Surrogate-model predictions

Formula  Space group  System  Theory  E_bind (neutral defects, > 0 is attractive) [eV]
3C-SiC  F-43m  Ge on Si's site next to W on Si's site  surrogate HSE06  -0.1